Estimates, from a fitted model

Each compound, then its ML-estimated ΔH_f [eV/atom]
Sc0.77Nb0.23Fe2, -0.23
RhGe3, -0.25
ZnSb2H24O18, -1.15
TlBr3 (thallium(III) bromide), -0.58
Ca3H6Br3N5, -0.89
Si3Sb2, 0.04
Rb3N, 0.08
Na2Sn, -0.23
Cd0.9Mg0.1O, -1.47
CoZn3, -0.12
AsTe0.105Se0.045, 0.00
Sr2Te9P2Pt6Pb24, -0.38
AuSI0.9Cl0.1, -0.01
Hf2Zr, -0.06
TiSe3 (titanium triselenide), -1.01
Gd3Sb2C6, -0.32
GaPd2V, -0.43
YbLa2H6, -0.71
Mg2Lu, -0.09
In3Ca, -0.41
Pd3Tc, -0.01
CsTl7O11, -0.91
RhH2 (rhodium dihydride), 0.00
Fe1.3Ga0.7O3, -1.89
AgH2N, 0.08
GaC3O3 (P2_1/c, No. 14), -0.94
AlOBr, -2.54
Ta2Ni4O9, -2.11
AsCu3Te4, -0.09
Pt2C3, 0.31
Pb2Er2O7, -2.35
ZnSrBr4, -1.80